A Li-on-Zn substitution (Li_Zn) in orthorhombic Ba₂ZnSb₂ (Ibam) was studied in ML-HSE06 (remark: further charges may be stable), where its (0/−) charge transition level above the VBM equals 0.01 eV.

Within ML-GW (G₀W₀@r²SCAN), CuInP2S6 (R3) is found to have a predicted band-gap energy of 2.46 eV.

Within ML-r2SCAN, tetragonal ScRuZn (P4/nmm) is found to have an E_f of -0.41 eV/atom.

Within ML-r2SCAN, monoclinic BaTi₂O₅ (C2) is found to have a G of 68 GPa.

the interface of Cd₀.₆₂₅Zn₀.₃₇₅Se with InP₀.₄₃₇₅As₀.₅₆₂₅, strained to AlSb (001) was studied in ML-HSE06 + SOC (remark: this method failed a lab check), where its conduction band offset Ec(InAs₀.₅₆₂₅P₀.₄₃₇₅) − Ec(Zn₀.₃₇₅Cd₀.₆₂₅Se) equals -0.26 eV.

Within ML-r²SCAN+U, NiFeO(PO4) (Pnma) (at 300 K) is found to have an isotopically pure lattice thermal conductivity of 5.0 W/m·K.

amorphous Ta56Ge34Al10 oxynitride with 35% N was studied in ML-r²SCAN+rVV10 (remark: a learned potential made the glass), where its density equals 6.97 g/cc.

melt-quenched amorphous silicon boron aluminum oxide (Si₀.₈₇B₀.₀₇Al₀.₀₆O₁.₉₃₅) was studied in ML-r²SCAN+rVV10 (remark: a learned potential made the glass), where its Young's modulus of elasticity equals 65 GPa.

Within ML-r2SCAN, orthorhombic VCoAlB₆ (Pbam) is found to have an E_f of -0.31 eV/atom.

Within ML-r²SCAN+rVV10, the monoclinic Al₃Si₄Sb₃(010) surface (Pc) is found to have a surface energy per unit area of 0.93 J/m^2.

Within ML-r²SCAN on a learned potential's paths, diffusion of interstitial Pd in cubic Pd₃Zn (Pm-3m) (path: the easiest) is found to have a migration energy of 0.28 eV.

single-layer SnS contacted by ZrTe₂ was studied in ML-r²SCAN+rVV10, where its unrelaxed work of separation W_sep equals 0.31 J/m^2.

Within ML-r2SCAN, the (310) surface of Sr2Zn6Sb3AsAu4 (Cmcm) is found to have a surface energy per unit area of 0.60 J/m^2.

Within ML-r2SCAN, Ba8La8Zn7Ir19 (R-3m) is found to have a G of 29.2 GPa.

Within ML-r²SCAN+rVV10 with HSE06 band edges, AgMg(110) on PbF2(111) (fluorite structure) is found to have a ΦBn of 1.59 eV.

wadeite-type K₂HfSi₃O₉ was studied in ML-PBEsol, where its G equals 40.5 GPa.

Within ML-HSE06, on the structure from r²SCAN+rVV10, ZrO(TeO3) (P21/c) is found to have an electronic contribution to the relative permittivity at the HSE06 level of 4.38.

Within ML-r²SCAN+rVV10, orthorhombic Cs₂HfSc₂I₁₀Cl₂ (Cmm2) is found to have a mh* of 1.31 m0.

single-layer BiOBr contacted by PtTe was studied in ML-r²SCAN+rVV10, where its unrelaxed work of separation W_sep equals 0.24 J/m^2.

melt-quenched amorphous SiAlYON (22.7 at.% Si, 9.6 at.% Al, 6.1 at.% Y, 46.8 at.% O and 14.8 at.% N) was studied in an ML model of a learned potential, where its density equals 3.11 g/cc.

single-layer WSe₂ contacted by Au(111) was studied in ML-r²SCAN+rVV10, where its unrelaxed work of separation W_sep equals 0.62 J/m^2.

triclinic VGa₄In₂O₁₂ (P-1) was studied in ML-r²SCAN+U, where its E_f equals -2.00 eV/atom.

The (001) surface of PdGa2 (P2/m) was studied in an ML model of the study of adsorption in HSE06 (starting from r²SCAN's structures), where its HSE06 adsorption energy of H equals 0.06 eV.

Within ML-r2SCAN, Zr3BN5 (P4/ncc) is found to have an E_f of -1.60 eV/atom.